Estimated by a model fitted to DFT

formula, space group, system, theory, remark, result
4H-SiC, -, nearest-neighbour pair of Al on the C sublattice and Al occupying one C site, ML-HSE06, shallow levels aren't counted, ε(0/-1) − E_V 1.83 eV
alpha-Al2O3, -, Sr on Al's site next to a vacancy of Al, surrogate HSE06, shallow levels aren't counted, +2/+1 thermodynamic level (from VBM) 0.66 eV
monoclinic HfO2, P21/c, single Sc atom replacing Hf as a nearest neighbour of one Fe atom in an interstitial position, surrogate HSE06, shallow levels aren't counted, ε(+1/0) above the valence band maximum 2.68 eV